Estimates, from a fitted model

For each compound: ML-estimated volume per atom V₀ [Å³ per atom]; ML-estimated room-temperature thermal conductivity [W/(cm K)]; ML-estimated H_V [gigapascals]; ML-estimated highest phonon frequency [cm⁻¹]
C₆H₁₁CuCl₃F₂P: 12.12, 0.0165, 1.61, 3200
Pt₄Zn₈La₁₆Ba₁₇O₅₇: 15.66, 0.0127, 6.7, 650
BrCuMgSb: 24.0, 0.0233, 1.86, 260
In₂ZnNb: 18.87, 0.349, 2.56, 220
Sm5Si2.88Ge0.12O13 (P63/m): 13.32, 0.0241, 7.9, 970
Co₂FeCa₃CsO₈: 14.17, 0.0253, 6.3, 730
Sc2NbIr5B2: 13.72, 0.147, 12.3, 510
AgLaS₈W₂: 22.5, 0.0133, 2.27, 470
KCrF4: 14.39, 0.0234, 3.53, 580
Ga₄Cu₄Sm₃: 18.69, 0.142, 4.88, 210
CdH₈Ga₁₂Se₂N₄Cl₂: 16.14, 0.0164, 2.73, 1700
CeH₇Mn₂SO₈: 9.87, 0.0179, 2.78, 3000
CdSeHfH4C (Pbca): 13.31, 0.0161, 2.42, 2300
Ge9H28I7N3Pb2: 18.07, 0.0098, 1.14, 2300
SnRbSmS₄: 28.2, 0.0104, 1.88, 360
CuSi₂B₂O₈: 10.37, 0.065, 13.6, 1300
V₄KBr₉: 26.9, 0.0122, 1.21, 270
CsSbSF₆: 19.35, 0.0070, 1.13, 670
PPd2O4Cl: 14.91, 0.055, 4.83, 1100
RbSb₃F₁₀: 17.22, 0.0083, 1.50, 570
MnIn₂S₂N₂: 17.45, 0.0475, 4.27, 670
CaNiH₁₀C₁₄N₆: 11.85, 0.0345, 2.61, 3200
SrS₃AgAs: 23.1, 0.0058, 1.46, 370
Ga₄Y: 19.16, 0.219, 3.56, 250
W₂Tm₂C₃ (C2/m): 14.11, 0.169, 11.3, 810
Tb₂BaNa₇B₁₅O₃₀: 12.01, 0.0211, 5.4, 1500
Os₃La₃Cl₂: 24.2, 0.0252, 3.67, 290
Pr4Sb6Ir7: 20.8, 0.075, 5.3, 210
Ga₂ZrMg₂CO₉: 10.56, 0.0267, 7.6, 1300
Nb5As4Pt4: 16.10, 0.0340, 5.9, 290
YbB₂O₄: 10.49, 0.059, 10.6, 1400
AgC₂O₂P₆H₃: 15.94, 0.0208, 2.94, 2300